Estimates, from a fitted model

Columns: ML-estimated forbidden gap [eV]; ML-estimated Young's modulus [GPa]
Ge$_{2}$Cl$_{2}$O$_{3}$, 5.23, 31
Ba$_{2}$In$_{1.92}$Dy$_{0.08}$Se$_{5}$ (barium indium dysprosium selenide), 2.18, 47
Ba2BeO3, 4.99, 100
Ca$_{0.98}$Sr$_{0.02}$PH$_{3}$O$_{4}$, 7.81, 56
Ba$_{0.03}$Sr$_{0.97}$O (barium strontium oxide), 5.58, 140
Lu$_{3}$PO$_{7}$, 6.33, 180
Rb$_{2}$GeS$_{4}$Au$_{2}$, 2.90, 23
Nb$_{0.8}$Zr$_{0.2}$S$_{3}$ (niobium zirconium sulfide), 1.16, 52
Ge$_{2}$Sb$_{2}$Te$_{2}$Se$_{2.7}$S$_{0.3}$, 0.78, 47
Ga1.64Sb0.36Se0.3, 0.73, 69
Tl2BiTeCl3, 1.53, 27
Mn$_{0.92}$Zn$_{0.08}$O (manganese zinc oxide) (space group #225), 3.78, 150
CuV0.21In0.79S2, 1.48, 67
Sb$_{2}$Ge$_{2}$O$_{7}$, 3.99, 63
Ag0.04Na0.96S2, 2.20, 26
Y$_{2}$MnCaO$_{5}$ (yttrium manganese calcium oxide), 3.14, 170
BaHgGeTe$_{4}$, 1.20, 31
La1.2Nd1.8FeGaS7, 1.41, 73
BiHSeI2, 1.19, 22
Cd0.94Co0.06O, 2.42, 120
Cu$_{2}$CdGeS$_{1.58}$Se$_{2.42}$, 1.59, 67
Ca$_{2}$MnGe$_{2}$S$_{6}$O, 3.10, 53
InBi$_{0.08}$Sb$_{0.92}$CuS$_{3.5}$, 1.33, 50
Ca0.6Ba0.4F2, 10.71, 80
K$_{2}$Ag$_{3}$Sb$_{3}$Se$_{7}$, 1.61, 27
Zn2MoSO7, 4.35, 55
Cu$_{2}$ZnSn$_{0.92}$Ge$_{0.08}$S$_{4}$, 1.54, 80
N1.89Sn0.11O3, 2.74, 18
Ti$_{0.5}$Hf$_{0.5}$Se$_{2}$ (titanium hafnium selenide), 0.31, 57
Sn0.97Mn0.03O2 (space group P42/mnm), 3.67, 260
Zn$_{0.55}$S$_{0.5}$Al$_{0.5}$P$_{0.45}$, 2.75, 110
K$_{2}$Ta$_{4}$O$_{11}$ (potassium tantalum oxide), 3.94, 170